Estimated by a model fitted to DFT

According to ML-hybrid DFT (HSE06), the Ti(Al)–Mg(Al) center in theta-Al2O3 in C2/m has a pairing energy (energy cost of separating the pair) for E_F at the CBM of -0.43 eV.